Estimated by a model fitted to DFT

zinc-blende Si0.5Ge0.5 (F-43m, No. 216), lithium–carbon complex (Li_{i}–C_{i}), atomically ordered alloy
functional: surrogate hybrid DFT (HSE06)
remark: shallow levels aren't counted
acceptor ionization energy (0/-): 0.59 eV

InGaZnO4 (P2/m), Ge on Ga's site next to P on Zn's site, an ordered alloy
functional: surrogate hybrid DFT (HSE06)
binding energy of the complex (positive means attraction) for (Ge_{Ga}-P_{Zn})^2+ formed from Ge_{Ga}^+ + P_{Zn}^+: -0.24 eV

diamond-cubic Ge, nitrogen–tin complex (N_{i}–Sn_{Ge})
functional: ML-hybrid DFT (HSE06)
remark: shallow levels aren't counted
acceptor ionization energy (0/-): 0.67 eV

cubic CaF2, phosphorus–aluminum complex (P_{Ca}–Al_{Ca})
functional: ML-hybrid DFT (HSE06)
binding energy of the complex (positive means attraction) for neutral defects: 3.38 eV

diamond (C), tellurium–hafnium complex (Te_{C}–Hf_{C})
functional: ML-hybrid DFT (HSE06)
remark: shallow levels aren't counted
acceptor ionization energy (0/-): 5.18 eV

tetragonal ZrO2, titanium–vacancy pair moving on the zirconium sublattice, net charge -4
functional: estimated hybrid DFT (HSE06)
migration barrier: 2.98 eV

cubic Sc2O3 (Ia-3), Lu on Sc's site next to Si on Sc's site
functional: surrogate hybrid DFT (HSE06)
binding energy of the complex (positive means attraction) for (Lu_{Sc}-Si_{Sc})^+ formed from Lu_{Sc}^0 + Si_{Sc}^+: 0.14 eV

HfO2 (Pca21), As migration by the vacancy mechanism, polar orthorhombic, on Hf's site, paired with a vacancy of Hf, charge -3
functional: estimated DFT (r2SCAN)
migration barrier: 2.48 eV

wurtzite GaN (P63mc, No. 186), manganese–lithium complex (Mn_{i}–Li_{Ga})
functional: ML-estimated hybrid DFT (HSE06)
remark: shallow levels aren't counted
acceptor ionization energy (0/-): 2.77 eV

alpha-Al2O3 (R-3c, No. 167), fluorine–iron complex (F_{i}–Fe_{Al})
functional: ML-estimated hybrid DFT (HSE06)
remark: shallow levels aren't counted
acceptor ionization energy (0/-): 2.13 eV

4H-SiC (P63mc), As on C's site next to a vacancy of C
functional: surrogate hybrid DFT (HSE06)
binding energy of the complex (positive means attraction) for (As_{C}-Vac_{C})^- formed from As_{C}^+ + Vac_{C}^2-: 2.11 eV

diamond-cubic Si, cadmium–vacancy pair moving on the silicon sublattice, doubly positive
functional: ML-DFT (r2SCAN)
migration barrier: 1.72 eV

tetragonal TiSrO3, manganese–hydrogen complex (Mn_{i}–H_{i})
functional: surrogate hybrid DFT (HSE06)
remark: shallow levels aren't counted
(5+/4+) charge transition level above the VBM: 1.02 eV

bixbyite In2O3 (Ia-3), Lu on In's site next to Ti on In's site
functional: ML-estimated hybrid DFT (HSE06)
binding energy of the complex (positive means attraction) for Fermi level in the middle of the gap: 0.07 eV

Cu2O (Pn-3m, No. 224), iron–chlorine complex (Fe_{i}–Cl_{O})
functional: surrogate hybrid DFT (HSE06)
binding energy of the complex (positive means attraction) for (Cl_{O}-Fe_{i})^2+ formed from Cl_{O}^+ + Fe_{i}^+: -0.53 eV

zinc-blende InP (F-43m, No. 216), pair made of interstitial vanadium and an indium vacancy defect
functional: estimated hybrid DFT (HSE06)
binding energy of the complex (positive means attraction) for (Vac_{In}-vanadium_{i})^0 formed from Vac_{In}^2- + vanadium_{i}^2+: 3.67 eV

zinc-blende BAs, interstitial silicon (Si_{i}) diffusion, net charge 0
functional: ML-estimated DFT (r2SCAN)
migration barrier: 1.33 eV

2H-MoS2 (P63/mmc, No. 194), manganese–oxygen complex (Mn_{i}–O_{S})
functional: estimated hybrid DFT (HSE06)
binding energy of the complex (positive means attraction) for Fermi level at the valence band maximum: 0.1 eV

rutile GeO2, interstitial calcium (Ca_{i}) diffusion, doubly positive
functional: surrogate DFT (r2SCAN)
migration barrier: 0.45 eV

α-quartz SiO2 (P3221), Hf on Si's site next to S on O's site
functional: estimated hybrid DFT (HSE06)
binding energy of the complex (positive means attraction) for (Hf_{Si}-S_{O})^3+ formed from Hf_{Si}^0 + S_{O}^2+ + h⁺: 2.34 eV

rutile (TiO2), copper–titanium complex (Cu_{i}–Ti_{O})
functional: ML-predicted hybrid DFT (HSE06)
binding energy of the complex (positive means attraction) for (Ti_{O}-Cu_{i})^3+ formed from Ti_{O}^2+ + Cu_{i}^+: 0.58 eV

β-Si3N4 (P63/m, No. 176), titanium–selenium complex (Ti_{Si}–Se_{N})
functional: ML-hybrid DFT (HSE06)
binding energy of the complex (positive means attraction) for (Se_{N}-Ti_{Si})^0 formed from Se_{N}^+ + Ti_{Si}^-: 1.16 eV

ordered Hf0.5Zr0.5O2 (Pc, No. 7), strontium–barium complex (Sr_{Hf}–Ba_{Zr}), atomically ordered alloy
functional: ML-hybrid DFT (HSE06)
binding energy of the complex (positive means attraction) for (Ba_{Zr}-Sr_{Hf})^+ formed from Ba_{Zr}^+ + Sr_{Hf}^0: 0.95 eV

hafnon (HfSiO4), vacancy–tantalum complex (Vac_{O}–Ta_{Hf})
functional: ML-predicted hybrid DFT (HSE06)
binding energy of the complex (positive means attraction) for (Ta_{Hf}-Vac_{O})^- formed from Ta_{Hf}^- + Vac_{O}^0: 1.1 eV